Surrogate-model predictions

polar orthorhombic HfO2, phosphorus on the oxygen site next to interstitial oxygen by ML-predicted HSE06 -> binding energy with pair and constituents neutral 2.79 eV
cubic Y2O3 in Ia-3, one O atom in place of a host Y atom in the first coordination shell of a single La atom replacing Y by ML-estimated HSE06 -> neutral-state association energy 0.57 eV
bixbyite In2O3, substitutional aluminum on the indium sublattice next to carbon on the indium site by estimated HSE06 -> binding energy of the pair in charge state +3 0.47 eV
InGaZnO4 in P2/m, nearest-neighbour pair of Sc substituting for In and the Ti_In substitutional defect, an ordered alloy by ML-HSE06 -> energy gain upon Sc_In(0) + Ti_In(+1) → Sc_In–Ti_In(+1) 0.09 eV
wurtzite ZnO, P on the O site paired with a Ni_i interstitial by ML-predicted HSE06 -> charge-conserving binding energy for P_O(+1) + Ni_i(+1) → P_O–Ni_i(+2) 0.62 eV
cubic BN, C_N-Li_i pair by ML-estimated HSE06 -> neutral binding energy 5.95 eV
zinc-blende GaAs in F-43m, Cd_Ga-V_As complex by surrogate HSE06 -> binding energy of the pair in charge state +2 1.29 eV
zinc-blende CdTe in F-43m, I on Te's site next to interstitial O by surrogate HSE06 -> binding energy associated with I_Te(+1) + O_i(0) → I_Te–O_i(+1) 0.18 eV
alpha-quartz SiO2 in P3221, Na on Si's site next to a vacancy of O by estimated HSE06 -> neutral binding energy 5.51 eV
corundum (Al2O3), one Cl atom in place of a host O atom and the S_O substitutional defect on neighbouring sites by ML-estimated HSE06 -> fixed-charge binding energy for Cl_O(+1) + S_O(+4) → Cl_O–S_O(+5) -0.69 eV
diamond cubic Si in Fd-3m, Co atom at an interstitial site beside a Cl interstitial by ML-HSE06 -> energy gain upon Cl_i(+1) + Co_i(+1) → Cl_i–Co_i(+2) 0.01 eV
4H-SiC, Sn atom occupying a C site paired with an extra, interstitial Si atom by ML-predicted HSE06 -> neutral binding energy 0.61 eV
diamond-cubic Ge in Fd-3m, single Co interstitial directly beside In occupying one Ge site by estimated HSE06 -> binding energy (positive if they attract) (In_Ge(-1) + Co_i(+1) → In_Ge–Co_i(0)) 0.38 eV
wurtzite AlN in P63mc, Fe at an Al site paired with a N atom at an interstitial site by ML-HSE06 -> fixed-charge binding energy for Fe_Al(0) + N_i(0) → Fe_Al–N_i(0) 1.14 eV
bulk 2H-WSe2, Ag-on-W substitution as a nearest neighbour of Mo substituting for W by surrogate HSE06 -> binding energy (positive if they attract) (Fermi level at mid-gap) 0.01 eV
hexagonal La2O3, Si occupying one O site next to one Ca atom in place of a host La atom by ML-predicted HSE06 -> fixed-charge binding energy for Ca_La(-1) + Si_O(+6) → Ca_La–Si_O(+5) 1.75 eV
β-Si3N4, 1NN complex of Hf at a site normally held by Si with P occupying one N site by ML-HSE06 -> binding energy of the pair in charge state 0 -0.22 eV
monoclinic ZrO2, Be_Zr-Si_Zr pair by surrogate HSE06 -> pair binding energy at total charge +2 0.87 eV
tetragonal SrTiO3 in I4/mcm, F on O's site next to F on O's site by ML-predicted HSE06 -> pair binding energy (F_O(+1) + F_O(+1) → F_O–F_O(+2)) -0.15 eV
cuprite Cu2O, C substituting for Cu paired with Cl on the O site by ML-HSE06 -> binding energy for C_Cu(0) + Cl_O(+1) → C_Cu–Cl_O(+1) 0.99 eV
orthorhombic Si2N2O, Sc on Si's site next to interstitial Fe by estimated HSE06 -> reaction energy gain for Sc_Si(0) + Fe_i(+1) → Sc_Si–Fe_i(+1) 1.81 eV
2H-WS2 in P63/mmc, one Re atom in place of a host W atom with the Se-on-S substitution as its nearest neighbour by estimated HSE06 -> association energy for Re_W(+1) + Se_S(0) → Re_W–Se_S(+1) -0.11 eV
SiGe, ordered as zinc blende (the real alloy is random), As-on-Si substitution as a nearest neighbour of Pt on the Ge sublattice by estimated HSE06 -> pair binding energy for a Fermi level at mid-gap 0.63 eV
bulk 2H-MoS2, F_S-Li_Mo complex by ML-HSE06 -> association energy for F_S(+1) + Li_Mo(-1) → F_S–Li_Mo(0) 2.05 eV